Formula	Symmetry	System	Theory	Remark	Result
Co14 Ni1	P4₂/mnm, #136	-	ML-r2SCAN meta-GGA	-	modulus of rigidity 81 GPa
Mg1 Nb4 Se8	C2/m, #12	-	ML-r2SCAN meta-GGA	-	estimated band-gap energy 0.00 eV
amorphous SnO₂-In₂O₃-Al₂O₃-Ga₂O₃ (13.5 mol% In₂O₃, 9.7 mol% Al₂O₃ and 5.8 mol% Ga₂O₃, balance SnO₂)	-	-	ML-r2SCAN+rVV10	a learned potential made the glass	Young's modulus E 129 GPa
CoSbO₃(TeO₃)·H₂O	P1̄, #2	-	ML-r2SCAN+U	without LO-TO splitting	highest-frequency Γ mode without LO–TO splitting 3482 cm^-1
C₁₇H₁₄ClN₃O₄	C2/c, #15	oxygen diffusion via vacancies, ion charge: -2, path: the easiest	ML-r2SCAN on a learned potential's paths	-	migration energy 1.05 eV
crystalline W₃Rh deposited on a-Al₂O₃	-	-	ML-r2SCAN meta-GGA	a learned potential made the glass	ideal work of separation with unrelaxed surfaces 2.47 J/m²
Hg₀.₁₂₅Zn₀.₄₃₇₅Cd₀.₄₃₇₅S₀.₄₃₇₅Te₀.₅₆₂₅–ZnCdSe (Zn content 25%) heterointerface, pseudomorphic on AlP(110)	-	-	ML-HSE06 with spin–orbit coupling	this method failed a lab check	conduction-band edge of Zn₀.₂₅Cd₀.₇₅Se above that of Hg₀.₁₂₅Zn₀.₄₃₇₅Cd₀.₄₃₇₅S₀.₄₃₇₅Te₀.₅₆₂₅ -0.18 eV
Cr3 Ge2 Zr1	C2/m, #12	-	ML-r2SCAN meta-GGA	-	modulus of rigidity 70 GPa
amorphous Se₆₇S₂₃P₁₀	-	-	ML-r2SCAN+rVV10	a learned potential made the glass	material density 3.52 g cm⁻³
Im-3m Ta(110) on P6/mmm LaZn5(10-10)	-	-	ML-r2SCAN+rVV10	this method failed a lab check	work of separation W_sep 3.56 J/m²
Al1 Pd1 Zr1	I4mm, #107	-	ML-r2SCAN meta-GGA	-	formation energy per atom -0.71 eV/atom
Co on ZnO(10-10)	-	-	ML-r2SCAN meta-GGA	-	interfacial energy 2.46 J/m²
P63/mmc Zr(0001) on P42/mnm MgF2(100)	-	-	ML-r2SCAN+rVV10 with HSE06 band edges	this method failed a lab check	n-type Schottky barrier 2.27 eV
amorphous Ta₀.₈₉Ti₀.₁₁O₀.₇₅N₁.₁₃	-	-	ML-r2SCAN with HSE06's shift	a learned potential made the glass; this method failed a lab check	estimated Tauc gap 3.04 eV
AgNS	Pnma	Cl on S's site	ML-DD-RSH-CAM	further charges may be stable	charge-state transition level (+/0) referenced to the VBM 0.71 eV
KNbO₃–BaZrO₃ heterointerface, pseudomorphic on SrZrO₃(001)	-	-	an ML model of a dielectric-dependent hybrid with spin–orbit coupling	this method failed a lab check	conduction-band edge of BaZrO₃ above that of KNbO₃ 2.05 eV
β-Al0.75In0.5Ga0.75O3/β-Al1.5In0.5O3 on β-Al0.5Ga1.5O3(010)	-	-	an ML model of a dielectric-dependent hybrid with spin–orbit coupling	this method failed a lab check	valence-band edge of β-Al₀.₇₅In₀.₅Ga₀.₇₅O₃ above that of β-Al₁.₅In₀.₅O₃ 0.30 eV
RbPbLaF6	Imm2	-	ML-r2SCAN+U	-	formation energy per atom -3.53 eV/atom
Mg5AlBi4	P4/mmm	-	ML-r2SCAN meta-GGA	-	bare plasma frequency ωpl 6.65 eV
Al0.5625Ga0.4375As0.6875Sb0.3125/In0.375Ga0.625As0.8125Sb0.1875 on InP(001)	-	-	ML-HSE06 with spin–orbit coupling	this method failed a lab check	valence-band edge of Al₀.₅₆₂₅Ga₀.₄₃₇₅As₀.₆₈₇₅Sb₀.₃₁₂₅ above that of In₀.₃₇₅Ga₀.₆₂₅As₀.₈₁₂₅Sb₀.₁₈₇₅ -0.15 eV
a-Al₀.₉Hf₀.₁O₁.₅₅/1L WS₂	-	-	ML-r2SCAN with hybrid band edges	a learned potential made the glass; this method failed a lab check	conduction-band edge of Al₀.₉Hf₀.₁O₁.₅₅ above that of WS₂ 1.88 eV
B2 C2 Ca1	I4/mcm, #140	sodium-on-calcium substitution (Na_Ca)	ML-HSE06 hybrid DFT	further charges may be stable	charge-state transition level (0/-) referenced to the VBM 0.01 eV
P-62m Pd2Ge(10-10) on P63mc AlN(11-20)	-	-	ML-r2SCAN+rVV10 with HSE06 band edges	this method failed a lab check	n-type Schottky barrier 3.06 eV
SnSe₂ (tin diselenide)	I4̄2d, #122	(101) slab, from the bulk band edges	ML-r2SCAN meta-GGA	-	VBM depth below vacuum 6.00 eV